Estimates, from a fitted model

Columns: ML-estimated band gap [electron volts]; ML-estimated Debye characteristic temperature [K]; ML-estimated rigidity [GPa]; ML-estimated formation enthalpy [eV/atom]
Ti0.85Te0.15O2 is 2.99, 548, 66, -2.93
HoGa3(LaO3)4 is 4.84, 426, 62, -3.27
NaGaSe2 is 2.93, 207, 14, -1.02
EuOs0.02Bi0.98O3 is 2.43, 296, 47, -2.43
Ca12Ga3P11 is 1.54, 383, 33, -1.19
Cs2Ti0.86Sn0.14Br6 is 1.67, 119, 6.1, -1.72
LiMnSb is 0.81, 255, 24, -0.43
Ho2TiS5 is 1.11, 334, 46, -1.99